None of the values below was calculated or measured; each is a machine-learned estimate of what the named method would yield. Some random noise has been added.

Question: For Si with the Au_i defect sitting right next to the C_i defect, what is the neutral-state binding energy in surrogate HSE06? Answer: 1.51 eV.
For substitutional Te on the Si site at the interface between Ba and Si(001) (remark: an idealized interface), the surrogate r2SCAN segregation energy (energy change on moving the dopant from inside the semiconductor to its most stable interface site) is -2.2 eV.
System: the 1NN complex of Re occupying one Ge site with the Cu_i defect in germanium; functional: surrogate HSE06; neutral-pair binding energy (positive when the pair is more stable than its separate neutral parts): 1.30 eV.
The surrogate r2SCAN result for the interface segregation energy of F at an interstitial site at the plane of contact between PtSi and Ge(110) (remark: an idealized interface) is -0.6 eV.
In surrogate r2SCAN+rVV10, the impurity-modified work of separation associated with Al(111) bonded to Al-ended AlB2(0001) (aluminium diboride structure) with a sheet density of 1.3e15 F atoms per cm² in between (remark: this method has passed no lab check, and failed one on pairs that react) is about 0.9 J/m2.
The surrogate r2SCAN data give the segregation energy per dopant atom for substitutional Mg on the Si site sitting between the Mo film and the Si(001) surface (remark: an idealized interface) as about -2.8 eV.
The interstitial trapping energy (energy before capture minus energy after, neutral charge states throughout) for C at an interstitial site attached to a vacancy decorated with two C on adjacent substitutional sites in silicon, according to surrogate HSE06, is 3.0 eV.
Surrogate HSE06 | a cluster of one Sb and three S substituted next to a vacancy in silicon | total complex binding energy (summed formation energies of the neutral constituents minus that of the neutral cluster) | 10.0 eV
The surrogate HSE06 interstitial binding energy (relative to the existing neutral cluster and a distant neutral interstitial, positive if bound) for the defect in Si (Fd-3m) made by adding an extra H atom between lattice sites to a dopant-vacancy complex of composition TeV is 2.69 eV.
